None of the values below was calculated or measured; each is a machine-learned estimate of what the named method would yield. Some random noise has been added.

For the relaxed separation energy per unit area for Bi (0001) on YB6 (111) with 8.7e14 atoms/cm² of chlorine between them (remark: this method has passed no lab check, and failed one on pairs that react), the surrogate r2SCAN+rVV10 value is 0.6 J m⁻².
For reference, the surrogate r²SCAN relaxed separation energy per unit area for an interface holding 6.3 atoms/nm² of oxygen between Co (0001) and N-terminated MoN (11-20) (remark: not checked against measurements) is about 0.71 J m⁻².
The surrogate r2SCAN+rVV10 value of the relaxed work of separation (impurity left on the energetically preferred surface) for the Cu (001)/ZrO2-terminated BaZrO3 (001) boundary decorated with carbon at a dose of 5.7e14 cm^-2 (remark: this method failed a lab check: a work of adhesion's change between two substrates) is 1.0 J m⁻².
Here the film-substrate work of separation (including relaxation, with the impurity remaining on the surface where it is more stable) for Nb (110) on Si-terminated La2SiO5 (010) with nitrogen at 9.7 atoms per nm² between them (remark: not checked against measurements) is given by surrogate r²SCAN as 0.7 J m⁻².
Within the surrogate r2SCAN+rVV10 approximation, the relaxed work of separation (impurity left on the energetically preferred surface) for the CuPd (110)/RuO2 (100) interface after the addition of 10.3 atoms/nm² of chlorine (remark: this method has passed no lab check, and failed one on pairs that react) takes the value 0.7 J m⁻².
With surrogate r2SCAN+rVV10, the relaxed separation energy per unit area for Pt (111) in contact with PtCoO2 (01-12) across an interface containing aluminum at a coverage of 0.93 ML (remark: this method has passed no lab check, and failed one on pairs that react) is 3.9 J m⁻².
Modelling the Al3Sc (111)/Zr-terminated ZrB2 (0001) stack with titanium at 1/4 monolayer coverage between the layers (remark: this method has passed no lab check, and failed one on pairs that react) with surrogate r2SCAN+rVV10, one finds that the work of separation is 3.1 J m⁻².
The surrogate r2SCAN+rVV10 data give the impurity-modified work of separation for Cr (110) on Pd2Si (11-21) with chromium at a coverage of 0.19 ML where the two meet (remark: this method has passed no lab check, and failed one on pairs that react) as 3.6 J m⁻².
Based on surrogate r2SCAN+rVV10, the work of adhesion (energy per area to part the interface into relaxed surfaces, leaving the impurity where the energy is lower) for W (110) on Nb2O5 (111) with hydrogen at a dose of 1.2e15 cm^-2 where the two meet (remark: this method failed a lab check: a work of adhesion's change between two substrates) is estimated at 0.7 J m⁻².
In the surrogate r²SCAN description of the TiN (001)-on-Zr-terminated ZrB2 (0001) interface carrying an amount of magnesium equivalent to 0.59 ML (remark: not checked against measurements), the film-substrate work of separation (including relaxation, with the impurity remaining on the surface where it is more stable) is 0.92 J m⁻².
Surrogate r²SCAN work of separation for the Ir (111)/O-terminated PtCoO2 (0001) interface after the addition of 0.86 ML of nitrogen (remark: not checked against measurements): about 0.21 J m⁻².
